# A fitted model's guesses

| compound | symmetry | theory | heat capacity per unit mass at constant volume and 298 K [kJ/(kg K)] |
|---|---|---|---|
| monoclinic CaLa2O4 | C2/m, #12 | ML-r²SCAN | 0.389 |
| trigonal Ni2PdPtRh2 | P-3m1, #164 | ML-r²SCAN | 0.227 |
| trigonal VLa2O6 | P-31m, #162 | ML-r2SCAN+rVV10 | 0.434 |
| monoclinic CuCdAlSe3 | Cm, #8 | ML-r²SCAN | 0.319 |
| monoclinic Ca2SnO2S2 | C2/m, #12 | ML-r²SCAN | 0.511 |
| tetragonal ScAg3Te3I4 | I-4m2, #119 | ML-r2SCAN+rVV10 | 0.213 |
| tetragonal CaGeP2 | I-42d, #122 | ML-r2SCAN+rVV10 | 0.516 |
| trigonal Ni3PdPt2O9 | P-3, #147 | ML-r2SCAN+U | 0.341 |
| monoclinic BaMnNb2O7 | Pc, #7 | ML-r2SCAN+U | 0.443 |
| TiNiCr | Pnma | ML-r²SCAN | 0.432 |
| orthorhombic Ca2PdO4 | Cmmm, #65 | ML-r²SCAN | 0.537 |
| hexagonal NbNiSe2As2 | P-6m2, #187 | ML-r2SCAN+rVV10 | 0.306 |
| triclinic SrLi8HfMn2Sb6 | P-1, #2 | ML-r2SCAN+rVV10 | 0.354 |
| triclinic Sr2ZnSbAs | P-1, #2 | ML-r2SCAN+rVV10 | 0.274 |
| cubic CuFeSc4S8 | F-43m, #216 | ML-r²SCAN | 0.565 |
| La2O3 | P-3m1 | ML-r²SCAN | 0.327 |
| orthorhombic Y2Te3 (yttrium sesquitelluride) | Pmma, #51 | ML-r2SCAN+rVV10 | 0.216 |
| monoclinic Gd2ZnMnO6 | P21/c, #14 | ML-r²SCAN | 0.372 |
| hexagonal La5Si3 | P63/mcm, #193 | ML-r²SCAN | 0.247 |
| Fr2MnGa2Te5 | Pna21 | ML-r2SCAN+rVV10 | 0.193 |
| orthorhombic Ta9Cu6Pd6S31 | Pmmn, #59 | ML-r²SCAN | 0.318 |
| tetragonal RbTaO(PO4)Cl | P4/nmm, #129 | ML-r²SCAN | 0.394 |
| rhombohedral LaAgPoS | R-3m, #166 | ML-r2SCAN+rVV10 | 0.197 |
| rhombohedral PdVF6 | R-3, #148 | ML-r2SCAN+U | 0.613 |
| MgMnTi4O10 | Amm2 | ML-r2SCAN+U | 0.689 |
| V6SiPd3S21O2 | P21/c | ML-r²SCAN | 0.520 |
| monoclinic SbMnCrO5 | P21/c, #14 | ML-r²SCAN | 0.483 |
| monoclinic HfMo2O8 (hafnium molybdate) | C2/c, #15 | ML-r²SCAN | 0.399 |
| triclinic Ba15VIn2Te7Se12 | P-1, #2 | ML-r2SCAN+rVV10 | 0.215 |
| cubic HfPd3 | Pm-3m, #221 | ML-r²SCAN | 0.191 |
| cubic ScAuS | F-43m, #216 | ML-r²SCAN | 0.253 |
| tetragonal TiPdGe2 | P4/nmm, #129 | ML-r²SCAN | 0.316 |